# Neural-network predictions (not first-principles results)

1. Li7Mg7AlP8 (space group #216): ML-r2SCAN meta-GGA mean κ_lat at 300 K with no phonon–isotope scattering (r2SCAN phonon BTE) 5.3 W/(m·K)
2. FeMo2Se4 (space group P-1), at 300 K: ML-r2SCAN meta-GGA isotopically pure lattice thermal conductivity 6.4 W/(m·K)
3. Ca7Mg2V5Ni12O44 (space group P1), at 300 K: ML-r2SCAN+U isotopically pure lattice thermal conductivity 4.9 W/(m·K)
4. KYMnS3 (space group #63), at 300 kelvin: ML-r2SCAN+rVV10 isotopically pure lattice thermal conductivity 2.02 W/(m·K)
5. RaCu2GeSe4 (space group #40): ML-r2SCAN meta-GGA mean κ_lat at 300 K with no phonon–isotope scattering (r2SCAN phonon BTE) 1.30 W/(m·K)
6. CaBiSe3 (space group #19): ML-r2SCAN meta-GGA mean κ_lat at 300 K with no phonon–isotope scattering (r2SCAN phonon BTE) 0.62 W/(m·K)
7. Mg3Mn2I8Br2 (space group #64), at 300 kelvin: ML-r2SCAN+U+rVV10 isotopically pure lattice thermal conductivity 0.89 W/(m·K)
8. samarium(III) telluride (space group #71), temperature: 300: ML-r2SCAN meta-GGA mean κ_lat at 300 K with no phonon–isotope scattering (r2SCAN phonon BTE) 2.98 W/(m·K)